Calculated results with some random noise added

Formula & Space group & Case & Theory & Remark & Result \\
\hline
diamond cubic Si & - & P–C complex (P$_{\mathrm{Si}}$–C$_{\mathrm{i}}$) & approximate DFT-HSE06 & - & binding energy E$_{b}$ for neutral pair from neutral constituents (energy released on pairing) 1.17 eV \\
monoclinic HfO$_{2}$ & - & Y–vacancy complex (Y$_{\mathrm{Hf}}$–V$_{\mathrm{O}}$) & approximate DFT-HSE06 & - & binding energy E$_{b}$ for Y$_{\mathrm{Hf}}$′ + V$_{\mathrm{O}}^{×}$ → (Y$_{\mathrm{Hf}}$–V$_{\mathrm{O}}$)′ (energy released on pairing) 0.08 eV \\
HfZrO4 & Pc & Al on Zr's site next to Y on Hf's site, an ordered alloy & approximate DFT-HSE06 & the host may rearrange around Al_Zr–Y_Hf(+1) & donor level (1+/0) below E$_{c}$ 5.31 eV \\
C & Fd-3m & Be on C's site next to N on C's site & approximate DFT-HSE06 & - & binding energy E$_{b}$ for Be$_{\mathrm{C}}$′′ + N$_{\mathrm{C}}^{•}$ → (Be$_{\mathrm{C}}$–N$_{\mathrm{C}}$)′ (energy released on pairing) 4.4 eV \\
bixbyite In$_{2}$O$_{3}$ & Ia$\bar{3}$, cubic & Al–Mg complex (Al$_{\mathrm{In}}$–Mg$_{\mathrm{In}}$) & approximate DFT-HSE06 & the host may rearrange around Al_In–Mg_In(+2); the host may rearrange around Mg_In(+1) & binding energy E$_{b}$ for Al$_{\mathrm{In}}^{•}$ + Mg$_{\mathrm{In}}^{•}$ → (Al$_{\mathrm{In}}$–Mg$_{\mathrm{In}}$)$^{••}$ (energy released on pairing) 0.23 eV \\
wurtzite GaN & P63mc & As on N's site next to Mn on Ga's site & approximate DFT-HSE06 & - & double donor level (2+/1+) above E$_{v}$ 0.24 eV \\
anatase TiO$_{2}$ & I4$_{1}$/amd, tetragonal & F–vacancy complex (F$_{\mathrm{O}}$–V$_{\mathrm{O}}$) & approximate DFT-HSE06 & - & binding energy E$_{b}$ for F$_{\mathrm{O}}^{•}$ + V$_{\mathrm{O}}^{••}$ → (F$_{\mathrm{O}}$–V$_{\mathrm{O}}$)$^{•••}$ (energy released on pairing) -0.54 eV \\
alpha-Al$_{2}$O$_{3}$ & R$\bar{3}$c, rhombohedral & N–H complex (N$_{\mathrm{O}}$–H$_{\mathrm{i}}$) & approximate DFT-HSE06 & - & double donor level (2+/1+) above E$_{v}$ 0.99 eV \\
wurtzite ZnO & P6$_{3}$mc, hexagonal & Al–Li complex (Al$_{\mathrm{Zn}}$–Li$_{\mathrm{Zn}}$) & approximate DFT-HSE06 & a level of Li_Zn(0) may be missing; Li_Zn probably holds its hole too weakly here & binding energy E$_{b}$ for p-type limit, E$_{F}$ = E$_{v}$ (energy released on pairing) 0.18 eV \\
MgO & Fm-3m & N on O's site next to Ti on Mg's site & approximate DFT-HSE06 & - & double donor level (2+/1+) below E$_{c}$ 6.6 eV \\
hexagonal La2O3 & P-3m1 & F on O's site next to Ge on La's site & approximate DFT-HSE06 & - & binding energy E$_{b}$ for F$_{\mathrm{O}}$′ + Ge$_{\mathrm{La}}$′′′ → (F$_{\mathrm{O}}$–Ge$_{\mathrm{La}}$)′′′′ (energy released on pairing) 1.96 eV \\
SnO2 & P42/mnm & H migration by the interstitial mechanism, rutile, charge +1 & approximate DFT-HSE06 & - & migration barrier along [0 0 1] 0.75 eV \\